ML estimates for known or invented materials:

Ba6Sr2CaAl6Pt21 (R-3m) by ML-r2SCAN → elastic constant (C13) 76 GPa
Ca3In2O6 (Pmc21) by ML-r2SCAN → universal anisotropy index 0.30